Ti4ZnHg3Br18Cl6 (space group R3); ML-DFT (r2SCAN); vibrational free energy (298 K) -56 meV/atom
CuGeVP3 (space group Cm); ML-DFT (r2SCAN); vibrational free energy (298 K) 11 meV/atom